Machine-learning estimates, not calculations

ML-predicted r2SCAN predicts that Cd(C) diffusing via V(C) [-2] in C (diamond-cubic) has a migration barrier of 9.2 eV.

ML-estimated HSE06 gives the Cu interstitial immediately neighbouring a single C interstitial in germanium an association energy for C_i(-1) + Cu_i(+1) → C_i–Cu_i(0) of 0.99 eV.